At the ML-r2SCAN+rVV10 level, glassy As35Te29Ga21Sb15 (remark: a learned potential made the glass) shows an E_form of -0.08 eV per atom.
At the ML-r2SCAN+rVV10 level, glassy ZrO2-BaO-HfO2 (19 mol% HfO2 and 18 mol% BaO, balance ZrO2) (remark: a learned potential made the glass) shows an E_form of -3.63 eV per atom.
According to ML-r2SCAN+rVV10, glassy Si33N32Nb24H11 (2.811 g/cm3) (remark: a learned potential made the glass) has an E_form of -0.61 eV per atom.
According to ML-r2SCAN+rVV10, amorphous Ge30S14Sn3Se53 (remark: a learned potential made the glass) has an E_form of -0.21 eV per atom.
At the ML-r2SCAN+rVV10 level, amorphous Hf54Zr24Ti22 oxide (remark: a learned potential made the glass) shows an E_form of -3.63 eV per atom.
According to ML-r2SCAN+rVV10, glassy B2O3-SiO2-P2O5 (44.3 mol% B2O3 and 8.4 mol% P2O5, balance SiO2) (remark: a learned potential made the glass) has an E_form of -2.63 eV per atom.
At the ML-r2SCAN meta-GGA level, non-crystalline Mo84Ni16 (remark: a learned potential made the glass) shows an E_form of 0.29 eV per atom.
At the ML-r2SCAN+rVV10 level, glassy Ge0.5Se0.3H0.2 (2.476 g/cm3) (remark: a learned potential made the glass) shows an E_form of 0.16 eV per atom.
At the ML-r2SCAN+rVV10 level, glassy Al68H14Si12N6 (2.751 g/cm3) (remark: a learned potential made the glass) shows an E_form of 0.06 eV per atom.
At the ML-r2SCAN meta-GGA level, amorphous Co68P17Ti8B7 (remark: a learned potential made the glass) shows an E_form of -0.20 eV per atom.
According to ML-r2SCAN+rVV10, glassy BaO-ZnO-GeO2 (22 mol% ZnO and 9 mol% GeO2, balance BaO) (remark: a learned potential made the glass) has an E_form of -2.56 eV per atom.
According to ML-r2SCAN+rVV10, glassy Se67Sr17Ga16 (remark: a learned potential made the glass) has an E_form of -0.73 eV per atom.
At the ML-r2SCAN+rVV10 level, glassy In0.42Ga0.37Zn0.21O1.395 (remark: a learned potential made the glass) shows an E_form of -1.82 eV per atom.
According to ML-r2SCAN+rVV10, glassy HfO2-La2O3-SiO2 (32.7 mol% SiO2 and 21.2 mol% La2O3, balance HfO2) (remark: a learned potential made the glass) has an E_form of -3.57 eV per atom.
At the ML-r2SCAN+rVV10 level, amorphous Cu55Ti23Ta22 oxide (remark: a learned potential made the glass) shows an E_form of -2.34 eV per atom.
According to ML-r2SCAN+rVV10, glassy Al0.79Y0.21O0.75N0.5 (remark: a learned potential made the glass) has an E_form of -2.54 eV per atom.
At the ML-r2SCAN+rVV10 level, amorphous As29Ga10Se47S14 (remark: a learned potential made the glass) shows an E_form of -0.17 eV per atom.
According to ML-r2SCAN+rVV10, glassy Nb2O5-HfO2 (39.9 mol% Nb2O5, balance HfO2) (remark: a learned potential made the glass) has an E_form of -3.20 eV per atom.
According to ML-r2SCAN+rVV10, amorphous Al92B8 oxide (remark: a learned potential made the glass) has an E_form of -3.16 eV per atom.
At the ML-r2SCAN+rVV10 level, glassy Si0.92Zr0.08O0.33N1.11 (remark: a learned potential made the glass) shows an E_form of -1.49 eV per atom.
According to ML-r2SCAN+rVV10, glassy ZrO2-BaO-Ta2O5 (31.8 mol% BaO and 13.6 mol% Ta2O5, balance ZrO2) (remark: a learned potential made the glass) has an E_form of -3.46 eV per atom.
At the ML-r2SCAN+rVV10 level, glassy Ge0.81Y0.19O1.25N0.44 (remark: a learned potential made the glass) shows an E_form of -1.70 eV per atom.
At the ML-r2SCAN+rVV10 level, amorphous Nb66N14Co9H11 at 2.388 g/cm³ (remark: a learned potential made the glass) shows an E_form of -0.18 eV per atom.
At the ML-r2SCAN+rVV10 level, glassy SiO2-HfO2-Al2O3 (17.3 mol% HfO2 and 8.1 mol% Al2O3, balance SiO2) (remark: a learned potential made the glass) shows an E_form of -3.09 eV per atom.
At the ML-r2SCAN meta-GGA level, glassy Zr48B36Sr9Te7 (remark: a learned potential made the glass) shows an E_form of -0.39 eV per atom.
According to ML-r2SCAN+rVV10, amorphous Si70Al18La6Fe6 oxide (remark: a learned potential made the glass) has an E_form of -3.02 eV per atom.
According to ML-r2SCAN+rVV10, glassy TiO2-GeO2-Sc2O3 (29.8 mol% GeO2 and 6.4 mol% Sc2O3, balance TiO2) (remark: a learned potential made the glass) has an E_form of -2.90 eV per atom.
According to ML-r2SCAN+rVV10, glassy ZnO/Ta2O5-doped SiO2 (17 mol% ZnO and 6.4 mol% Ta2O5) (remark: a learned potential made the glass) has an E_form of -2.80 eV per atom.
At the ML-r2SCAN meta-GGA level, non-crystalline Ca80Ti11Y9 (remark: a learned potential made the glass) shows an E_form of 0.15 eV per atom.
At the ML-r2SCAN+rVV10 level, glassy Ge0.6B0.4O1.47N0.22 (remark: a learned potential made the glass) shows an E_form of -1.80 eV per atom.
According to ML-r2SCAN meta-GGA, amorphous Ni51Zn49 (remark: a learned potential made the glass) has an E_form of -0.11 eV per atom.
According to ML-r2SCAN+rVV10, glassy Ta2O5-Nb2O5-TiO2 (24.6 mol% TiO2 and 17.5 mol% Nb2O5, balance Ta2O5) (remark: a learned potential made the glass) has an E_form of -3.02 eV per atom.